These calculated values have been blurred a little, so none is exact.

For the (V_{Al}–H_{i}) defect complex in alpha-Al2O3 (R-3c) (remark: v_Al can rearrange into a lower defect), the binding energy (positive if they attract) (between neutral defects) at the approximate hybrid DFT (HSE06) level of theory is about 6.5 eV.
The binding energy (positive if they attract) (between neutral defects) for a vacancy of La next to interstitial H in rhombohedral LaAlO3 (R-3c) (remark: the host may rearrange around v_La–H_i(0)), according to approximate hybrid DFT (HSE06), is about 6.4 eV.
For the (P_{Ge}–H_{i}) defect complex in zinc-blende SiGe (ordered alloy structure), the binding energy (positive if they attract) (between neutral defects) expected from approximate hybrid DFT (HSE06) is 1.5 eV.
Estimated binding energy (positive if they attract) (between neutral defects) for the (N_{O}–Zr_{La}) defect complex in hexagonal La2O3 (P-3m1) (remark: a level of Zr_La(0) may be missing) (approximate hybrid DFT (HSE06)): 3.42 eV.
If you need the binding energy (positive if they attract) (between neutral defects) for O on P's site next to a vacancy of P in zinc-blende InP (F-43m) (remark: the host may rearrange around O_P–v_P(0)), approximate hybrid DFT (HSE06) gives 1.3 eV.
[approximate hybrid DFT (HSE06)] The binding energy (positive if they attract) (between neutral defects) for the (In_{Si}–Li_{i}) defect complex in diamond cubic Si (Fd-3m) is about 1.5 eV.
The approximate hybrid DFT (HSE06) result for the binding energy (positive if they attract) (between neutral defects) of the (N_{O}–Sn_{Ga}) defect complex in InGaZnO4 (P2/m, ordered alloy structure) is 2.03 eV.
In this work, the binding energy (positive if they attract) (between neutral defects) for P on Se's site next to Ta on W's site in 2H-WSe2 (P63/mmc) at the approximate hybrid DFT (HSE06) level is about 0.26 eV.
The short answer is that the approximate hybrid DFT (HSE06) binding energy (positive if they attract) (between neutral defects) for As on C's site next to Mg on C's site in C (Fd-3m) is about 5.33 eV.
Method: approximate hybrid DFT (HSE06); property: binding energy (positive if they attract) (between neutral defects); structure: the (F_{O}–Sn_{In}) defect complex in bixbyite In2O3 (Ia-3); value: -1.4 eV.
Note on Si on In's site next to Sn on In's site in zinc-blende InP (F-43m): binding energy (positive if they attract) (between neutral defects) with approximate hybrid DFT (HSE06) is -0.26 eV.
The approximate hybrid DFT (HSE06) prediction for the binding energy (positive if they attract) (between neutral defects) of the (Al_{Si}–V_{Si}) defect complex in diamond cubic Si (Fd-3m) is 1.99 eV.
